ML-r2SCAN meta-GGA gives hexagonal MgCo6As4 (P-6m2) an incompressibility of 158 GPa.
ML-DFT (PBEsol) predicts that Mg4PaTa2Si3Ir7 (P-3m1) has an incompressibility of 193 GPa.
ML-r2SCAN meta-GGA gives triclinic KNd(SeO4)2 (P-1) an incompressibility of 43.6 GPa.
ML-r2SCAN meta-GGA gives orthorhombic LaTaCuSi (Pmma) an incompressibility of 101 GPa.
ML-r2SCAN meta-GGA gives monoclinic Mg2Se3 (C2/m) an incompressibility of 49.9 GPa.
ML-r2SCAN meta-GGA gives tetragonal Ta6W5Sb2 (I4/mmm) an incompressibility of 119 GPa.
ML-r2SCAN meta-GGA predicts that orthorhombic Na3Cd2PO6 (Fddd) has an incompressibility of 94 GPa.
ML-r2SCAN meta-GGA gives triclinic Fe4Ni7Zn (P-1) an incompressibility of 193 GPa.